formula  symmetry  method  remark  highest zone-center phonon [cm⁻¹]
monoclinic Fe2Ti2MgO8  #12  ML-r²SCAN  without LO-TO splitting  747
hexagonal Zn4Se3S  #186  ML-r²SCAN+rVV10  without LO-TO splitting  308
monoclinic Nb2TiZnO8  #3  ML-r²SCAN  without LO-TO splitting  850
triclinic HgNa2SiS4  #1  ML-r²SCAN+rVV10  without LO-TO splitting  544
melilite-type MnEu2Si2O7  -  ML-PBEsol+U  without LO-TO splitting  1005
Mg2GeSiN4  Pmn21  ML-r²SCANh  without LO-TO splitting  885
TlCuAl2Te4  I-42m  ML-r²SCAN+rVV10  without LO-TO splitting  348
CaVP2O7  P-1  ML-r²SCAN+U  without LO-TO splitting  1184
rhombohedral GaFe6C  #148  ML-r²SCAN  without LO-TO splitting  642
monoclinic W2LuSbO9  #15  ML-r²SCAN  without LO-TO splitting  997
monoclinic MoScSr2O6  #12  ML-r²SCAN  without LO-TO splitting  821
monoclinic FeLiSi2O6  #4  ML-r²SCAN+U  without LO-TO splitting  1119
tetragonal Zn3CuPt4La2  #115  ML-r²SCAN  without LO-TO splitting  214
tetragonal ZnMgSi2As4  #82  ML-HSEsol  without LO-TO splitting  409
rhombohedral potassium niobate  #148  ML-r²SCAN  without LO-TO splitting  769
trigonal Zr2KSbSe6  #162  ML-r²SCAN  without LO-TO splitting  236
orthorhombic As3PPd8O12F4  #72  ML-r²SCAN  without LO-TO splitting  1021
Ca2SnGeSe4  P2/m  ML-r²SCAN+rVV10  without LO-TO splitting  224
tetragonal Ti2Bi2Sr2OF2  #139  ML-r²SCAN  without LO-TO splitting  452
monoclinic AlGa2FeN4  #4  ML-r²SCAN  without LO-TO splitting  736
cubic CoNbCa2Ba2O8  #224  ML-r²SCAN+U  without LO-TO splitting  787
monoclinic FeMgLaCaO6  #7  ML-r²SCAN  without LO-TO splitting  704
Ti3Rh2Si3  Cmcm  ML-r²SCAN  without LO-TO splitting  443
triclinic CsAs2Te4  #1  ML-r²SCAN+rVV10  without LO-TO splitting  245